Values estimated by a neural network for possibly hypothetical materials.

Calculations on S₂CuN (space group Cmcm) with ML-DFT-r2SCAN yield a single-crystal elastic constant C33 of 90 GPa.
With ML-DFT-r2SCAN, we obtain for Sr₆La₄Al₃GaPt₂ (space group P3m1) a single-crystal elastic constant C33 of 51 GPa.
With ML-DFT-r2SCAN, we obtain for Sc₅Mn₇CuS₁₁ (space group Cc) a single-crystal elastic constant C33 of 122 GPa.
Calculations on Nb₆AsSeS₆ (space group Imma) with ML-DFT-r2SCAN yield a single-crystal elastic constant C33 of 159 GPa.